Surrogate-model predictions for real and hypothetical materials

At the ML-r2SCAN level, the trigonal rhodium copper antimonide RhCuSb2(10-11) surface in P-3m1, trigonal shows a surface energy σ of 0.84 J m⁻².

According to ML-r2SCAN, the orthorhombic lutetium cobalt boride LuCoB4(130) surface in Pbam, orthorhombic has a surface energy σ of 2.36 J m⁻².